Within ML-r²SCAN+rVV10 with HSE06 band edges, Rh (100) (Fm-3m)/LaRhO3 (110) (Pnma) (remark: this method failed a lab check) is found to have a barrier height Φ_Bn of 1.00 eV. Within ML-HSE06, the (111) facet of cubic Ge2 Na2 O3 [I213, no. 199] (from the bulk band edges) is found to have a VBM depth below vacuum of 3.76 eV. The (100) facet of monoclinic Al1 N3 Sr3 [P21/c, no. 14] was studied in ML-RPBE, where its RPBE adsorption energy of H equals -0.73 eV. Within ML-r²SCAN, the amorphous HfSiO4–Ta3Ag interface (remark: a learned potential made the glass) is found to have an unrelaxed interfacial separation energy per unit area of 1.13 J/m^2. hexagonal Cd3 Co1 S16 Sb8 [P63mc, no. 186] was studied in ML-r²SCAN, where its bulk modulus B_0 equals 38.3 GPa. the InxGa1−xAs (x = 0.0625)/In0.375Ga0.625As0.0625Sb0.9375 interface (substrate: InAs0.375P0.625(001)) was studied in ML-HSE06+SOC (remark: this method failed a lab check), where its valence band discontinuity ΔE_v (positive if higher in the first layer) equals -0.63 eV. Within ML-HSE06 on a learned potential's paths, cadmium vacancy hopping in cubic Cd1 S1 [F-43m, no. 216] (ion charge: 2, path: the easiest) is found to have a diffusion energy barrier of 0.93 eV. monoclinic Cl2 H3 I3 K2 Se3 Ti3 [Cm, no. 8] was studied in ML-r²SCAN+rVV10, where its effective mass (holes) equals 1.09 m₀. the In0.25Ga0.75As0.75Sb0.25/InSb interface (substrate: GaP(001)) was studied in ML-HSE06+SOC (remark: this method failed a lab check), where its conduction band discontinuity ΔE_c (positive if higher in the second layer) equals -0.39 eV. Within ML-r²SCAN, HgMnGa4S8 [P-4] (at 300 K) is found to have a κ_L (isotopically pure) of 3.21 W/mK. a Gd3NbO7 (010) (Cmcm)/InP (110) (F-43m) stack was studied in ML-r²SCAN+rVV10 with HSE06 band edges (remark: 4f levels left out), where its valence band discontinuity ΔE_v (positive if higher in the film) equals -1.53 eV. Within ML-r²SCAN, the (211) facet of cubic Fe1 Li1 Nb1 Si1 [F-43m, no. 216] is found to have a VBM depth below vacuum of 3.32 eV.